| Formula | Symmetry | Functional | Predicted E<sub>g</sub> [eV] |
|---|---|---|---|
| PbGeO4 | I-4 | ML-DD-RSH-CAM with spin-orbit coupling | 5.00 |
| Ag2ZnGeTe2S2 | Pmn21 | ML-HSE06 | 1.06 |
| BaCu<sub>2</sub>O<sub>4</sub> | I-42m | ML-HSE06 | 2.56 |
| K<sub>2</sub>MgZr<sub>2</sub>S<sub>6</sub> | C2/m | ML-HSE06 | 2.57 |
| Mg<sub>4</sub>GeSi | P4/mmm | ML-HSE06 | 0.43 |
| monoclinic CaAgScTe3 | C2/m | ML-evGW0 | 1.09 |
| KBC9N3F5 | P21/c | ML-HSE06 | 3.76 |
| Co<sub>2</sub>Sb<sub>2</sub>O<sub>7</sub> | Fd-3m | ML-HSE06 | 2.27 |
| RaCO<sub>3</sub> | Pmmn | ML-HSE06 | 6.25 |
| Ge<sub>16</sub>H<sub>28</sub>NiN<sub>2</sub>O<sub>8</sub> | P-1 | ML-HSE06 | 2.84 |
| HfTiMn<sub>2</sub>Cu<sub>4</sub>O<sub>12</sub> | C2/m | ML-HSE06 | 2.10 |
| AlIr2O6 | P42/mnm | ML-HSE06 | 0.15 |
| SiC2S | I-42d | ML-HSE06 | 2.45 |
| (S<sub>8</sub>)<sub>3</sub>(SbI<sub>3</sub>) | R3m | ML-HSE06 | 2.84 |
| Cs<sub>2</sub>ZrO<sub>3</sub> | C2/c | ML-G0W0 with spin-orbit coupling | 6.03 |
| AgPbZrGaO<sub>6</sub> | R3 | ML-DD-RSH-CAM with spin-orbit coupling | 2.65 |
| Ca2CeNb2N6 | I4/mmm | ML-HSE06 | 1.42 |
| NaCu<sub>3</sub>TiTeSe<sub>3</sub> | Pnma | an ML model of an optimally tuned hybrid with spin-orbit coupling | 2.07 |
| Ag<sub>2</sub>Mn<sub>3</sub>Be<sub>2</sub>Se<sub>2</sub>Cl<sub>6</sub> | P-1 | ML-HSEsol | 3.09 |
| Be<sub>6</sub>InGa<sub>4</sub>N<sub>9</sub> | P-3m1 | ML-DD-r2SCANH with spin-orbit coupling | 3.20 |
| Co<sub>2</sub>ZnTa<sub>4</sub>Se<sub>12</sub> | I4mm | ML-HSE06 | 0.00 |
| ZnHfCl<sub>7</sub> | P2<sub>1</sub> | ML-HSE06 | 2.31 |
| Cs2Y2PaO6 | Pm | ML-HSE06 | 1.14 |
| CaLa<sub>5</sub>Ge<sub>12</sub>ON<sub>21</sub> | P1 | ML-HSE06 | 3.83 |